Machine-learning estimates for materials that may not exist.

AlPO4(0001) on WSe2(0001); ML-r²SCAN+rVV10 (remark: this method failed a lab check); work of separation 0.31 J/m^2
SrLaSbSe (R3m), Zr on La's site; ML-r²SCAN+rVV10 with HSE06 band edges (remark: further charges may be stable); ε(0/+1) − Ev 0.79 eV
AgSbO3/NaSbO3 (substrate: Sr0.5Ca0.5Zr0.5Ti0.5O3(001)); an ML model of a dielectric-dependent hybrid with spin–orbit coupling (remark: this method failed a lab check); valence-band edge of AgSbO3 above that of NaSbO3 1.33 eV
Nb1 Te4 (P4/ncc, No. 130), V_Te^0, Te-rich; ML-HSE; ΔEf 1.17 eV